Machine-learning estimates, not calculations

| formula | symmetry | system | theory | remark | result |
|---|---|---|---|---|---|
| TaN | P-6m2 | Pd_N–V_N complex, WC-type | ML-estimated r2SCAN | - | kinetic barrier to long-range diffusion 4.2 eV |
| bixbyite Y2O3 | - | W on Y's site next to a vacancy of Y | estimated HSE06 | shallow levels aren't counted | transition level above valence band (-1/-2) 3.85 eV |
| 3C-SiC | - | nearest-neighbor pair of a Se_C substitution and C replacing a Si atom | estimated HSE06 | shallow levels aren't counted | E_C − ε(+2/+1) 0.57 eV |
| α-quartz SiO2 | - | As_O-N_i complex | ML-HSE06 | - | complex binding energy for total charge -1 1.02 eV |
| Y3Al5O12 | - | interstitially diffusing Cr with charge 0, garnet | ML-r2SCAN | - | migration enthalpy 0.72 eV |
| wurtzite AlN | - | Sc on the Al sublattice paired with K substituting for Al at nearest-neighbour distance | ML-HSE06 | - | binding energy of the -1 complex 0.13 eV |
| hafnon, HfSiO4 | - | As occupying one O site and Cd occupying one Si site side by side | surrogate HSE06 | shallow levels aren't counted | depth of the +5/+3 level below the CBM 6.36 eV |
| rhombohedral LaAlO3 | - | one Ga atom in place of a host La atom directly beside a vacancy left by a missing O atom | estimated HSE06 | - | stabilization energy of the pair in Ga_La(-2) + v_O(0) → Ga_La–v_O(-2) 0.73 eV |
| B1 MgO | - | Re_Mg-Zn_Mg complex | surrogate HSE06 | shallow levels aren't counted | ε(+2/+1) above the valence band maximum 3.48 eV |
| 2H-MoS2 | P63/mmc | Te_S-V_S complex | ML-HSE06 | - | binding energy (positive if they attract) (Fermi level at the valence band's top) 0.23 eV |
| zinc-blende InP | - | Sb occupying one In site paired with a single S atom replacing P at nearest-neighbour distance | estimated HSE06 | - | energy gain upon S_P(+1) + Sb_In(+1) + 2 e⁻ → S_P–Sb_In(0) 0.24 eV |
| HfO2 | Pca21 | nearest-neighbor pair of a vacant Hf site and substitutional N on the O sublattice | surrogate HSE06 | shallow levels aren't counted | transition level above valence band (0/-1) 2.5 eV |
| tetragonal SrTiO3 | - | Mg replacing a Ti atom next to an extra, interstitial C atom | estimated HSE06 | shallow levels aren't counted | 0/-1 charge-state transition energy above the VBM 2.51 eV |
| ZrSiO4 | I41/amd | C on the Zr sublattice directly beside the B-on-Zr substitution | ML-predicted HSE06 | shallow levels aren't counted | E(+2/+1) − E_VBM 0.42 eV |
| zinc-blende ZnS | - | complex of an extra Be atom between lattice sites and the Zn monovacancy at nearest-neighbour separation | ML-HSE06 | - | binding energy when E_F lies at the conduction band's bottom 1.51 eV |
| wurtzite BeO | - | Co_i defect adjacent to N substituting for O | ML-predicted HSE06 | - | association energy for N_O(-1) + Co_i(0) → N_O–Co_i(-1) 0.58 eV |
| HfZrO4 | Pc | Mn at an interstitial site in the first coordination shell of a single Sc atom replacing Hf, an ordered alloy | ML-HSE06 | shallow levels aren't counted | thermodynamic charge transition level (+1/0) from the valence band 3.05 eV |
| bixbyite In2O3 | Ia-3 | nearest-neighbour pair of an extra H atom between lattice sites and S at a site normally held by O | ML-HSE06 | shallow levels aren't counted | +7/+5 level relative to the VBM 0.38 eV |
| SiGe, ordered as zinc blende (the real alloy is random) | - | Sc substituting for Si with an empty Si lattice site as its nearest neighbour | estimated HSE06 | - | stabilization energy of the pair in Sc_Si(-1) + v_Si(+1) → Sc_Si–v_Si(0) 0.59 eV |
| orthorhombic NiSi | - | Mo_Si bound to a nearest-neighbour Si vacancy | ML-r2SCAN | - | kinetic barrier to long-range diffusion 1.72 eV |
| wurtzite GaN | P63mc | N on the Ga sublattice immediately neighbouring interstitial Be | ML-HSE06 | shallow levels aren't counted | 0/-1 ionization level above the VBM 2.96 eV |
| zinc-blende GaAs | F-43m | vacancy of As next to interstitial vanadium (V, which isn't a vacancy) | ML-estimated HSE06 | - | binding energy (positive if they attract) (between neutral defects) 2.24 eV |
| InGaZnO4 | P2/m | Si on the Zn sublattice directly beside substitutional Mg on the Zn site, an ordered alloy | ML-predicted HSE06 | - | binding energy at E_F = the valence band's top 0.04 eV |
| WSe2 | P63/mmc | diffusing Be interstitials, q = +2, bulk 2H | ML-estimated r2SCAN | - | migration barrier 0.83 eV |